Estimates from a network trained on simulations for real and hypothetical materials (not calculations):

We ran ML-r2SCAN shifted to the HSE06 gap on CaIn₂SnO₆ (R3) and found that its onset of direct absorption at 1 per μm is 3.77 eV.